Crystal; Symmetry; System; Method; Remark; Result
PbTi0.5Hf0.5O3–PbZrO3 heterointerface, pseudomorphic on Ba0.5Sr0.5HfO3(001); -; -; an ML model of a dielectric-dependent hybrid with spin–orbit coupling; this method failed a lab check; electron barrier from the first layer into the second 0.29 eV
Zn2GaFe27; No. 129; -; ML-r2SCAN meta-GGA; -; bulk modulus 157 GPa
MnNiGa (10-12); No. 194; -; ML-r2SCAN meta-GGA; -; work function 4.47 eV
SeNi6Ga; No. 123; -; ML-r2SCAN meta-GGA; -; predicted band gap 0.00 eV
Lu2NiSi6; No. 12; -; ML-r2SCAN, quasi-harmonic to first order; -; mean linear thermal expansion at 300 K by r2SCAN 9.1 10⁻⁶/K
K0.5Na0.5Nb0.5Sb0.5O3/BiGaO3 on La0.5Y0.5ScO3(001); -; -; an ML model of a dielectric-dependent hybrid with spin–orbit coupling; this method failed a lab check; electron barrier from the first layer into the second -0.16 eV
RhMoS3 (10-1); No. 11; -; ML-r2SCAN meta-GGA; -; work function 5.20 eV
Ca2Co; C2/m; -; ML-r2SCAN meta-GGA; -; mean linear thermal expansion at 300 K 17.5 ppm/K
orthorhombic Y3Ge5; -; V_Y^{×}, yttrium chemical potential at its upper limit; ML-r2SCAN meta-GGA; -; defect formation energy 3.41 eV
GaAs–In0.125Al0.75Ga0.125As0.5625Sb0.4375 heterointerface, pseudomorphic on GaAs(001); -; -; ML-HSE06 with spin–orbit coupling; this method failed a lab check; hole barrier from the first layer into the second -0.31 eV
amorphous aluminum yttrium oxynitride (Al0.83Y0.17O1.348N0.101); -; -; ML-r2SCAN meta-GGA; a learned potential made the glass; formation energy -3.08 eV/atom
Pm4TaN5; C2/m; (101) surface; ML-r2SCAN meta-GGA; -; work function 1.74 eV